All results below come from a machine-learned surrogate that estimates what the named method would give; none is a calculation or measurement. Some random noise has been added.

The interfacial work of separation obtained with ML-predicted r2SCAN+rVV10 for the interface between Ir(001) and Li2CO3(001) (zabuyelite structure) containing B at an areal density of 8.7 nm^-2 (remark: this method failed a lab check: a work of adhesion's change between two substrates) is 0.8 J/m².
Question: For W at an interstitial site at the SiGe(110) face beneath a layer of NbSn2 (relaxed from COD 1528219) (remark: an idealized interface), what is the dopant segregation energy in ML-predicted r2SCAN? Answer: about -1.8 eV.
With the ML-predicted r2SCAN functional, the bulk-to-interface segregation energy for the RhSn/Si(111) heterointerface hosting the Pd interstitial (remark: an idealized interface) works out to -1.33 eV.
The ML-predicted r2SCAN result for the interface segregation energy (referenced to the dopant inside the semiconductor, negative if the best interface site attracts it) of Ti at an interstitial site at the interface between Os and Si(001) (remark: an idealized interface) is -2.3 eV.
In the ML-predicted r2SCAN description of one H atom in an interstitial position at the interface between CoSi2 (fluorite type) and Ge(001) (remark: an idealized interface), the segregation energy is about -1.74 eV.
Estimated pair binding energy (neutral charge states, negative if unbound) for the S-on-N substitution as a nearest neighbour of the Ti_Si substitutional defect in β-Si3N4 (ML-predicted HSE06): 1.50 eV.
Estimated segregation energy (dopant energy at the best interface site minus that inside the semiconductor) for Sn at a site normally held by Si in the interfacial region of RhSi (FeSi type)/SiGe(001) (remark: an idealized interface) (ML-predicted r2SCAN): about -0.28 eV.
In ML-predicted r2SCAN+rVV10, the relaxed adhesion energy (work per area to split the interface, minimized over which surface keeps the impurity) associated with Ba(110)/tungsten carbide-type MoC(10-10) with 1.50 ML of B between film and substrate (remark: this method has passed no lab check, and failed one on pairs that react) is 2.7 J/m2.
Evaluating the pair binding energy for the Mn interstitial immediately neighbouring Ag substituting for Ge in SiGe (F-43m) (remark: all defects neutral) with ML-predicted HSE06 gives about 1.89 eV.
For a system consisting of interstitial Hf at the boundary between Si(001) and a film of amorphous Si0.7Ge0.3O2 (remark: an idealized interface; a learned potential made the glass), the ML-predicted r2SCAN energy of segregation (dopant at the optimal interface site minus dopant in the semiconductor) is -3.4 eV.
Applied to the O_i defect at the plane of contact between MoAl5 and Ge(111) (remark: an idealized interface), ML-predicted r2SCAN gives the dopant segregation energy (best interface site relative to the semiconductor interior, negative if the interface is preferred) as about -2.06 eV.
Modelling the 1NN complex of Ni occupying one Si site with a single B interstitial in SiGe (F-43m) with ML-predicted HSE06, one finds that the complex binding energy (sum of the two neutral formation energies minus that of the neutral pair) is 3.04 eV.
Entry for an interstitial Ag atom bound to a vacancy whose nearest neighbours include four Bi in germanium: ML-predicted HSE06 interstitial detachment energy (cost of moving the added interstitial far from the cluster, all species neutral) = 0.9 eV.
The ML-predicted HSE06 number for the incremental binding energy (separate cluster and interstitial minus the combined complex, all neutral) of an extra H atom between lattice sites trapped by a vacancy whose nearest neighbours include one Be in germanium is about 2.2 eV.
